Machine-learning estimates, not calculations

BaO(100) covered by ScSe(100)
functional: ML-r2SCAN+rVV10
remark: this method failed a lab check: work of separation
ideal work of separation (W_sep): 1.14 J m⁻²

Ta2C(01−11)–Li(110) interface
functional: ML-r2SCAN+rVV10
remark: this method has passed no lab check, and failed one on pairs that react
separation work: 2.1 J m⁻²

P63/mmc Zr(10-11) on Pm-3m CsAu(110)
functional: ML-r2SCAN+rVV10
remark: this method failed a lab check: work of separation
ideal work of separation (W_sep): 1.71 J m⁻²

Na(100) covered by BaNbO3(100)
functional: ML-r2SCAN+rVV10
ideal work of separation (W_sep): 1.01 J m⁻²

ThRh3(100) covered by fcc Co(110)
functional: ML-r2SCAN+rVV10
ideal work of separation (W_sep): 4.29 J m⁻²

SrS2(001) covered by Mg(10-11)
functional: ML-r2SCAN+rVV10
remark: this method failed a lab check: work of separation
ideal work of separation (W_sep): 2.05 J m⁻²

Pm(0001) covered by ZrPtGe(001)
functional: ML-r2SCAN+rVV10
ideal work of separation (W_sep): 3.25 J m⁻²

RbN3(001) covered by δ-NbN(100)
functional: ML-r2SCAN+rVV10
remark: this method failed a lab check: work of separation
ideal work of separation (W_sep): 0.71 J m⁻²

Ti2AlN(0001) covered by HfRu(111)
functional: ML-r2SCAN+rVV10
ideal work of separation (W_sep): 4.9 J m⁻²

RbHgF3(110) covered by Zr5Si3(10-10)
functional: ML-r2SCAN+rVV10
remark: this method failed a lab check: work of separation
ideal work of separation (W_sep): 4.34 J m⁻²

TiRu(110) covered by RuO2(101)
functional: ML-r2SCAN+rVV10
ideal work of separation (W_sep): 4.64 J m⁻²

Mo2B(101) covered by ZrSi(010)
functional: ML-r2SCAN+rVV10
ideal work of separation (W_sep): 3.82 J m⁻²

ScSe(100) covered by ThRh3(100)
functional: ML-r2SCAN+rVV10
ideal work of separation (W_sep): 3.02 J m⁻²

TiO2(100) [P42/mnm] covered by LiTaO3(11-20)
functional: ML-r2SCAN+rVV10
ideal work of separation (W_sep): 2.66 J m⁻²

TbAs(100) covered by Ti3InN(100)
functional: ML-r2SCAN+rVV10
ideal work of separation (W_sep): 2.77 J m⁻²

I-42m V3S(110) on Cmmm Ta5B6(010)
functional: ML-r2SCAN+rVV10
ideal work of separation (W_sep): 4.76 J m⁻²

Ta3S2(010) covered by Pt(111)
functional: ML-r2SCAN+rVV10
ideal work of separation (W_sep): 1.46 J m⁻²

Ge(100) covered by ZnSnAs2(110)
functional: ML-r2SCAN+rVV10
ideal work of separation (W_sep): 1.23 J m⁻²

P4/mmm BaNb4O6(100) on Pm-3n Nb3Au(100)
functional: ML-r2SCAN+rVV10
ideal work of separation (W_sep): 3.12 J m⁻²

RbLaO2(10-14) covered by Rh(110)
functional: ML-r2SCAN+rVV10
remark: this method failed a lab check: work of separation
ideal work of separation (W_sep): 1.58 J m⁻²

NaCl(110) covered by SrRuO3(100)
functional: ML-r2SCAN+rVV10
remark: this method failed a lab check: work of separation
ideal work of separation (W_sep): 1.11 J m⁻²

CsICl2(01-12) covered by Sb2TeSe2(0001)
functional: ML-r2SCAN+rVV10
ideal work of separation (W_sep): 0.16 J m⁻²

BaHBr(001) covered by Al(100)
functional: ML-r2SCAN+rVV10
remark: this method failed a lab check: work of separation
ideal work of separation (W_sep): 0.26 J m⁻²

Er(0001) covered by YB12(111)
functional: ML-r2SCAN+rVV10
ideal work of separation (W_sep): 4.75 J m⁻²